Estimates, from a fitted model

Columns: ML-estimated band-gap energy [eV]; ML-estimated heat conductivity [W m⁻¹ K⁻¹]
GaCl0.3Br2.7O9: 5.10 1.7
KNiVO4: 2.08 3.2
KNaO: 3.37 2.7
Ba10Hf4BN13: 1.76 1.4
TlFe4B7As6O32: 2.57 4.5
Ge0.21Sn0.79S: 1.27 0.9
K2NiS2: 1.72 2.0
Ba2GaSbS5: 2.58 0.9
BOF: 9.80 7.7
AgCdAl0.9In0.1Te3: 1.74 0.72
Na5C6S6: 3.48 2.5
Ag2Al2Bi2S3F8: 2.53 0.8
Ga2TeSe1.7S0.3 (No. 160): 1.95 1.4
Al3Zn2BiO8 (No. 224): 3.97 3.1
SrSiSe2O: 3.88 1.3
K0.5Cs0.5Cl: 8.18 1.4
Sr0.93Ge0.07Se: 3.30 3.0
SrFe2SbP: 0.22 2.9
Cd0.8In2.1Ag0.094Cu0.006Te4: 1.00 1.1
BaLaAgS3: 2.67 1.0
BaTi3Y2O10: 3.32 1.6
Tl6S0.1Se0.9I4: 1.87 0.28
LaS6Y3: 2.36 1.7
MgH4(BrO)2: 6.26 1.6
Ba2.4Nd0.6SnSb2Se8: 1.09 0.39
Cs0.92Rb0.08TmTe2: 2.38 1.2
B0.05Ga0.95As: 1.39 13
TiCoBi: 0.77 14
NP2: 1.14 33
Ba0.3Cd0.7K2SnS4: 2.86 0.79
BaSc0.99In0.01CuS3: 2.07 1.4
CsFeAs2O7: 2.49 2.7